Rough figures, taken from calculations and perturbed at random

zircon (ZrSiO4), H–F complex (H_i–F_O) by approximate HSE06 (remark: the host may rearrange around F_O(-1)) -> binding energy (positive if they attract) (F_O(-1) + H_i(-1) → F_O–H_i(-2)) -0.19 eV
zinc-blende SiGe (#216), germanium divacancy (V_Ge–V_Ge), an ordered alloy by approximate HSE06 (remark: v_Ge–v_Ge(-2) can rearrange into a lower defect; a lower state of v_Ge–v_Ge(-2) may be missing; v_Ge(-3) can rearrange into a lower defect) -> binding energy (positive if they attract) (Fermi level at the conduction band's bottom) 1.3 eV
cubic scandia (#206), vacancy–Si complex (V_O–Si_Sc) by approximate HSE06 -> binding energy (positive if they attract) (Si_Sc(+1) + v_O(0) → Si_Sc–v_O(+1)) 0.36 eV
4H-SiC (P63mc), S on C's site next to vanadium (V, which isn't a vacancy) on Si's site by approximate HSE06 -> binding energy (positive if they attract) (S_C(+2) + vanadium_Si(+1) → S_C–vanadium_Si(+3)) 0.37 eV
m-zirconium dioxide, Sc–Ca complex (Sc_Zr–Ca_Zr) by approximate HSE06 (remark: the host may rearrange around Ca_Zr–Sc_Zr(0); the host may rearrange around Ca_Zr(0)) -> binding energy (positive if they attract) (Ca_Zr(0) + Sc_Zr(0) → Ca_Zr–Sc_Zr(0)) 1.05 eV
gallium nitride, Si–O complex (Si_Ga–O_N) by approximate HSE06 -> binding energy (positive if they attract) (Fermi level at the valence band's top) -0.98 eV
bixbyite indium(III) oxide (#206), F–Ge complex (F_i–Ge_In) by approximate HSE06 (remark: Ge_In–F_i can rearrange into a lower defect; F_i can rearrange into a lower defect) -> binding energy (positive if they attract) (between neutral defects) 1.97 eV
HZO (#7), Sr–Mg complex (Sr_Hf–Mg_Hf), an ordered alloy by approximate HSE06 -> binding energy (positive if they attract) (Mg_Hf(-2) + Sr_Hf(-2) → Mg_Hf–Sr_Hf(-4)) -0.5 eV
germanium, Li–Ga complex (Li_i–Ga_Ge) by approximate HSE06 -> binding energy (positive if they attract) (Ga_Ge(-1) + Li_i(+1) → Ga_Ge–Li_i(0)) 0.36 eV
beta-Ga2O3 (C2/m), S on O's site next to interstitial Ga by approximate HSE06 (remark: S_O–Ga_i(+7) may not be converged; S_O(+4) may not be converged; the host may rearrange around S_O(+4)) -> binding energy (positive if they attract) (S_O(+4) + Ga_i(+3) → S_O–Ga_i(+7)) -2.71 eV
rutile GeO2 (P42/mnm), Al on Ge's site next to Al on Ge's site by approximate HSE06 -> binding energy (positive if they attract) (Al_Ge(-1) + Al_Ge(-1) → Al_Ge–Al_Ge(-2)) -0.39 eV
magnesium oxide, Na–B complex (Na_Mg–B_Mg) by approximate HSE06 (remark: some electrons of B_Mg(-2) may be the host's own) -> binding energy (positive if they attract) (Fermi level at the conduction band's bottom) -0.21 eV
cadmium telluride, H–Na complex (H_i–Na_Cd) by approximate HSE06 -> binding energy (positive if they attract) (between neutral defects) 1.98 eV
copper(I) oxide (#224), N–N complex (N_O–N_O) by approximate HSE06 -> binding energy (positive if they attract) (between neutral defects) 0 eV
β-Si3N4 (P63/m), C on N's site next to Mg on Si's site by approximate HSE06 (remark: C_N–Mg_Si can rearrange into a lower defect) -> binding energy (positive if they attract) (C_N(+1) + Mg_Si(0) + h⁺ → C_N–Mg_Si(+2)) 1.41 eV
polar orthorhombic hafnia (#29), Zr–Si complex (Zr_Hf–Si_Hf) by approximate HSE06 -> binding energy (positive if they attract) (Fermi level at the host's own trapped hole's level) -0.25 eV